A fitted model's guesses for materials that may not exist (not calculations)

We ran ML-r2SCAN with HSE06's shift on a-Zr–La–O–N (32.6 at.% Zr, 4 at.% La, 47.5 at.% O and 15.8 at.% N) (remark: a learned potential made the glass; this method failed a lab check) and found that its predicted Tauc gap is 3.48 eV. When Al2MgB2(0001) surface (space group P-3m1) is calculated with an ML model of the study of adsorption in HSE06+D4 (starting from r2SCAN's structures), the adsorption energy of OH by HSE06+D4 is -1.77 eV. We ran ML-r2SCAN+rVV10 with HSE06 band edges on Os(0001)/Li2O(110) (antifluorite type) and found that its electron barrier is 3.74 eV. We ran ML-HSE06 hybrid DFT on germanium replacing phosphorus in ordered InAs0.25P0.75 (space group P-43m) (remark: further charges may be stable) and found that its transition level above valence band (0/-1) is 0.15 eV. When Hf2Mg3Ti3Mo8 (space group P-4m2) is calculated with ML-GGA-PBEsol, the shear modulus is 46.3 GPa. When Ga3Co2Zr (space group P6/mmm) is calculated with ML-r2SCAN meta-GGA, the plasma frequency is 2.40 eV. When a-Si–La–Hf–O (19.4 at.% Si, 12 at.% La, 3.9 at.% Hf and 64.7 at.% O) is calculated with ML-r2SCAN+rVV10 (remark: a learned potential made the glass), the Young's modulus is 78 GPa. When the Mg_Ge–Ge_Mg double antisite in MgGeN2 (space group I-42d) (charge: 0) is calculated with ML-r2SCAN meta-GGA, the energy to exchange two nearby atoms is 2.52 eV. We ran ML-r2SCAN meta-GGA on MgV2O4 (space group F-43m) and found that its electronic permittivity by r2SCAN is 5.03. We ran ML-GGA-PBEsol on GaAu6Mg(112) surface (space group P4/mmm) and found that its work function is 4.84 eV. We ran ML-r2SCAN with HSE06 band edges on tellurium replacing bismuth in Bi4AgF13 (space group I-4) (remark: further charges may be stable) and found that its transition level above valence band (+1/0) is 3.49 eV. We ran ML-r2SCAN meta-GGA on MgEr on InP(001) and found that its interface energy is -1.91 J/m².